Machine-learning estimates, not calculations

* polar orthorhombic hafnia-type ZrO2(110)–Al(001) interface: estimated r2SCAN+rVV10 (remark: this method failed a lab check: a work of adhesion's change between two substrates) work of interfacial separation per unit area 1.55 J/m²
* Pnnm CuSe2(010) on F-43m CuI(110): estimated r2SCAN+rVV10 (remark: this method failed a lab check: work of separation) interface separation energy 0.37 J/m²
* P4mm PbTiO3(100) on P-3m1 La2O2Se(0001): estimated r2SCAN+rVV10 interface separation energy 1.72 J/m²
* γ-AgI(110) with an orthorhombic PbBr2(101) overlayer: estimated r2SCAN+rVV10 interface separation energy 0.33 J/m²
* tetragonal CoSn2(101) with a tetragonal Nb5Ge3(211) overlayer: estimated r2SCAN+rVV10 interface separation energy 2.46 J/m²
* orthorhombic ScAlN2(100) [wurtzite (11-20)] with a rhombohedral Bi(01-12) overlayer: estimated r2SCAN+rVV10 (remark: this method failed a lab check: work of separation) interface separation energy 0.78 J/m²
* Fd-3m MgCu2(100) on Fm-3m NbN(100): estimated r2SCAN+rVV10 interface separation energy 1.83 J/m²
* trigonal CaCd2As2(0001) with a cubic Mo3Ge(111) overlayer: estimated r2SCAN+rVV10 (remark: this method failed a lab check: work of separation) interface separation energy 2.11 J/m²
* Cmcm ZrSi2(001) on P31c Si3N4(10-10): estimated r2SCAN+rVV10 (remark: this method failed a lab check: work of separation) interface separation energy 2.31 J/m²
* monoclinic TiS3(001) with a tetragonal Sr4As2O(001) overlayer: estimated r2SCAN+rVV10 interface separation energy 0.68 J/m²
* tetragonal V5Si3(101) with a tetragonal Zr2Ni(110) overlayer: estimated r2SCAN+rVV10 interface separation energy 4.21 J/m²
* cubic ScAl3(100) with a cubic AuZn(100) overlayer: estimated r2SCAN+rVV10 interface separation energy 2.75 J/m²
* tetragonal LaCuOS(101) with a tetragonal MoSi2(110) overlayer: estimated r2SCAN+rVV10 (remark: this method failed a lab check: work of separation) interface separation energy 1.42 J/m²
* rhombohedral GeSb2Te4(0001) with a hexagonal Hf(0001) overlayer: estimated r2SCAN+rVV10 (remark: this method failed a lab check: work of separation) interface separation energy 1.88 J/m²
* Cmcm Hf3AlN(001) on Fd-3m Ge(110): estimated r2SCAN+rVV10 (remark: this method failed a lab check: work of separation) interface separation energy 2.7 J/m²
* rock-salt NdTe(100) with an orthorhombic Ta5B6(010) overlayer: estimated r2SCAN+rVV10 interface separation energy 2.45 J/m²
* cubic LaPd3(100) with a tetragonal Ba2Nb5O9(001) overlayer: estimated r2SCAN+rVV10 interface separation energy 2.6 J/m²
* hcp Er(0001) with a CrB-type TaB(010) overlayer: estimated r2SCAN+rVV10 interface separation energy 4.14 J/m²
* Zr(0001) on Si2N2O(010) (sinoite structure): estimated r2SCAN+rVV10 (remark: this method failed its lab check) work of interfacial separation per unit area 3.14 J/m²
* rock-salt KF(100) with a hexagonal AuSn(10-10) overlayer: estimated r2SCAN+rVV10 (remark: this method failed a lab check: work of separation) interface separation energy 0.28 J/m²
* cubic DyH2(111) with a B2 HoRh(111) overlayer: estimated r2SCAN+rVV10 interface separation energy 2.05 J/m²
* P21/c La2Si2O7(001) on C2/m Al2O3(100): estimated r2SCAN+rVV10 interface separation energy 0.99 J/m²
* P4/mbm Nb3Si2(100) on Cmcm Al2TiO5(011): estimated r2SCAN+rVV10 (remark: this method failed a lab check: work of separation) interface separation energy 1.71 J/m²
* cubic GeTe(100) with a cubic Mg3NF3(100) overlayer: estimated r2SCAN+rVV10 interface separation energy 0.83 J/m²
* cubic MgAg(111) with a tetragonal Ir3Si(101) overlayer: estimated r2SCAN+rVV10 interface separation energy 3 J/m²
* fergusonite GdNbO4(110) with a CsCl-type NdZn(100) overlayer: estimated r2SCAN+rVV10 (remark: this method failed a lab check: work of separation) interface separation energy 1.69 J/m²
* orthorhombic PtSi(100) with a 1T'-MoTe2(001) overlayer: estimated r2SCAN+rVV10 interface separation energy 0.78 J/m²
* P6/mmm BaAg5(10-10) on Pnma Pt2Ge3(100): estimated r2SCAN+rVV10 interface separation energy 1.86 J/m²
* hexagonal Pt2B(0001) with a monoclinic Pd7Se2(10-1) overlayer: estimated r2SCAN+rVV10 interface separation energy 2.99 J/m²
* tetragonal CoSn2(101) with a cubic YH2(110) overlayer: estimated r2SCAN+rVV10 interface separation energy 1.53 J/m²
* polar orthorhombic hafnia-type ZrO2(110)–Ir(001) interface: estimated r2SCAN+rVV10 (remark: this method failed a lab check: a work of adhesion's change between two substrates) work of interfacial separation per unit area 1.82 J/m²
* Fm-3m ZrN(100) on Pm-3n Mo3Ge(110): estimated r2SCAN+rVV10 interface separation energy 3.23 J/m²